Machine-learning estimates for known or invented materials.

Calculations on Ge₂Se₃S (P-43m, No. 215) with ML-r2SCAN+rVV10 yield a compression modulus of 22.8 GPa. With ML-r2SCAN meta-GGA, we obtain for Cr₃Ge₂₀Mo (P4/mmm, No. 123) a compression modulus of 83 GPa.